Estimates from a network trained on simulations for possibly hypothetical materials

Calculations on Mg14NiCrO16 in Pmmm with ML-r2SCAN+U, with HSE06's ε∞ yield a static relative permittivity of 10.4.
Calculations on the (01-12) surface of CaCu3S3 in R-3 with ML-GGA-PBEsol yield a WF of 4.92 eV.